Machine-learning estimates, not calculations

Crystal  Functional  Remark  Work of separation [J/m²]
hexagonal AuSn(10$\bar{1}$1) on a cubic KBr(100) substrate  ML-predicted r2SCAN+rVV10  this method failed a lab check: work of separation  0.4
Cmcm CaAg(001) on Pm-3m CsPbF3(110)  ML-predicted r2SCAN+rVV10  this method failed a lab check: work of separation  1.1
cubic Ti$_{2}$C(111) on an A-Nd$_{2}$O$_{3}$(0001) substrate  ML-predicted r2SCAN+rVV10  this method failed a lab check: work of separation  2.53
Fd-3m Ti2C(100) on I-42d AgAlSe2(101)  ML-predicted r2SCAN+rVV10  this method failed a lab check: work of separation  2.02
orthorhombic Cu$_{2}$SnTe$_{3}$(010) on an A15 Nb$_{3}$Au(110) substrate  ML-predicted r2SCAN+rVV10  -  2.66
β-Co(111) on a monoclinic Ni$_{3}$Sn$_{4}$(001) substrate  ML-predicted r2SCAN+rVV10  -  2.9
Fm-3m Ag(111) on I41md NbP(103)  ML-predicted r2SCAN+rVV10  -  1.87
CuZn(110) in contact with MoN(0001)  ML-predicted r2SCAN+rVV10  this method has passed no lab check, and failed one on pairs that react  2.37
monoclinic TaS$_{3}$(10$\bar{1}$) on a cubic CeO$_{2}$(111) substrate  ML-predicted r2SCAN+rVV10  this method failed a lab check: work of separation  0.35
Cmcm ZrGe2(001) on P-4m2 InGaSb2(100) [zincblende (110)]  ML-predicted r2SCAN+rVV10  this method failed a lab check: work of separation  0.93
Pm-3m LuMg(110) on F-43m CdTe(110)  ML-predicted r2SCAN+rVV10  this method failed a lab check: work of separation  1.54
Pm-3m FeNi3(111) on R-3m PdCoO2(01-15)  ML-predicted r2SCAN+rVV10  -  2.43
C2/m As2Te3(100) on P4/nmm SrTiN2(001)  ML-predicted r2SCAN+rVV10  -  0.37
post-perovskite CaPtO$_{3}$(001) on a cubic SnTe(100) substrate  ML-predicted r2SCAN+rVV10  -  1.35
tetragonal NbP(103) on a tetragonal MgF$_{2}$(110) substrate  ML-predicted r2SCAN+rVV10  this method failed a lab check: work of separation  0.35
rhombohedral Bi(01$\bar{1}$5) on an orthorhombic Mo$_{2}$C(010) substrate  ML-predicted r2SCAN+rVV10  -  2.25
hexagonal GaS(0001) on a tetragonal LuVO$_{4}$(100) substrate  ML-predicted r2SCAN+rVV10  -  0.33
Pm-3m ScPt3(111) on P6/mmm YSi2(10-10)  ML-predicted r2SCAN+rVV10  -  3.15
anti-ThCr2Si2-type Gd$_{2}$BiO$_{2}$(001) on a C49 ZrSi$_{2}$(010) substrate  ML-predicted r2SCAN+rVV10  -  2.71
orthorhombic FeAl$_{3}$Si$_{2}$(110) on a cubic LaMg$_{2}$(110) substrate  ML-predicted r2SCAN+rVV10  -  2.44
Cr(110) on Ti-ended Ti3SiC2(0001) (312 MAX structure)  ML-predicted r2SCAN+rVV10  this method has passed no lab check, and failed one on pairs that react  4.24
tetragonal TiSb$_{2}$(110) on an orthorhombic Sr$_{2}$In$_{2}$O$_{5}$(100) substrate  ML-predicted r2SCAN+rVV10  this method failed a lab check: work of separation  2.38
Cu3Au-type VIr$_{3}$(100) on a cubic LaZn(110) substrate  ML-predicted r2SCAN+rVV10  -  4.12
cubic Fe$_{4}$N(100) on an orthorhombic Ir$_{3}$Si$_{4}$(100) substrate  ML-predicted r2SCAN+rVV10  -  4.19
rhombohedral RbSmSe$_{2}$(10$\bar{1}$4) on a cubic Li$_{2}$AgSb(110) substrate  ML-predicted r2SCAN+rVV10  -  0.59
cubic Cs$_{2}$TeCl$_{6}$(110) on a tetragonal Ba$_{3}$SiO$_{5}$(112) substrate  ML-predicted r2SCAN+rVV10  -  0.29
3C-Ag(100) on an orthorhombic Ru$_{4}$Si$_{3}$(001) substrate  ML-predicted r2SCAN+rVV10  -  2.35
V(110) in contact with MgWO$_{4}$($\bar{1}$11)  ML-predicted r2SCAN+rVV10  this method failed a lab check: a work of adhesion's change between two substrates  2.88
cubic LaRu$_{2}$(111) on a monoclinic Pt$_{3}$Si(11$\bar{1}$) substrate  ML-predicted r2SCAN+rVV10  -  3.59
tetragonal ZnP$_{2}$(001) on a NaCl-type KH(100) substrate  ML-predicted r2SCAN+rVV10  -  0.59
orthorhombic Nb$_{5}$B$_{6}$(010) on a hexagonal Ta$_{2}$AlC(0001) substrate  ML-predicted r2SCAN+rVV10  -  5.15
MgCu2-type YPt$_{2}$(100) on a cubic Rb$_{2}$Se(110) substrate  ML-predicted r2SCAN+rVV10  this method failed a lab check: work of separation  1.16